Crystal	Symmetry	Method	Mean electron effective mass [electron masses]
SrPdO3	P2_1/m	ML-r2SCAN	2.5
Ca3Ge3Se2O12	Ia-3d	ML-r2SCAN+U	1.0
V4Mo3PbO20	P-1	ML-r2SCAN	5
Bi2Ti2S9	R3	ML-r2SCAN+rVV10	2.1
Ag2MgGeS4	P-42m	ML-r2SCAN	0.23
K2NaCr3Mo6O24	P321	ML-r2SCAN+U	7
La2In4S9	P21/m	ML-r2SCAN, over all directions	0.6
Ca4OF6	P63mc	ML-r2SCAN	0.6